Estimated by a model fitted to DFT

{"formula": "monoclinic hafnium dioxide", "case": "Biᵢ migration, q=-1", "xc": "estimated HSE06", "migration barrier [eV]": 1.77}